Surrogate-model predictions

With estimated r2SCAN+rVV10, we obtain for Pm-3m CuAu3(110) on Pm-3m TmIn3(110) a work of separation of 2.8 J/m².

Calculations on MoO₂(100) [P4₂/mnm] on LuMg(110) [Pm3̄m] with estimated r2SCAN+rVV10 yield a work of separation of 3.1 J/m².